Estimated by a model fitted to DFT

Within ML-estimated r2SCAN, the Sr_C-V_C pair with charge 0 in C (diamond-cubic) is found to have a migration barrier of 8.93 eV.
Within surrogate HSE06, In_int in the +3 charge state in cuprite Cu2O is found to have a rate-limiting migration barrier of 0.64 eV.
Within surrogate HSE06, Cd on the Si site paired with a Si vacancy [0] in SiC [P63mc] (4H) is found to have a migration energy of 5.12 eV.
Si_i carrying total charge +1 in BAs [F-43m] (zinc-blende) was studied in ML-predicted r2SCAN, where its migration enthalpy equals 1.43 eV.
Within surrogate r2SCAN, lanthanum hopping via vacancies in Sc2O3 [Ia-3] (bixbyite, on Sc's site, paired with a vacancy of Sc, charge -3) is found to have an activation energy for migration of 2.97 eV.
Migration of interstitial germanium in AlAs [F-43m] (zinc-blende, charge +4) was studied in estimated HSE06, where its migration enthalpy equals 1.93 eV.
Within ML-predicted r2SCAN, the +2 state of Fe interstitial in monoclinic HfO2 is found to have a migration barrier of 3.46 eV.
Co on interstitial sites, q = +3 in HfSiO4 [I41/amd] (zircon-type) was studied in ML-predicted r2SCAN, where its hopping barrier for long-range diffusion equals 1.01 eV.
Mg migration by the vacancy mechanism in Ag [Fm-3m] (fcc, on Ag's site, paired with a vacancy of Ag) was studied in ML-estimated r2SCAN, where its long-range migration barrier equals 0.58 eV.
Within ML-HSE06, diffusing Sn interstitials with charge +2 in hexagonal La2O3 is found to have a hopping barrier for long-range diffusion of 1.17 eV.
Within surrogate HSE06, Cl_N–V_N pair [+3] in wurtzite AlN is found to have a migration barrier of 4.61 eV.
Interstitial Co, q = +1 in GeO2 [P3121] (α-quartz) was studied in ML-r2SCAN, where its rate-limiting migration barrier equals 0.31 eV.
Migration of interstitial Hf in YOF [R-3m] (rhombohedral, charge +4) was studied in ML-r2SCAN, where its activation energy for migration equals 2.14 eV.
The -1 state of Co in interstitial configuration in ZnTe [F-43m] (zinc-blende) was studied in ML-predicted r2SCAN, where its migration barrier equals 0.58 eV.
The -1 state of Cu interstitial in MgO (rock-salt) was studied in estimated r2SCAN, where its migration energy equals 0.77 eV.
The 0 state of C_O bound to a nearest-neighbour O vacancy in tetragonal ZrO2 was studied in ML-HSE06, where its migration energy equals 1.53 eV.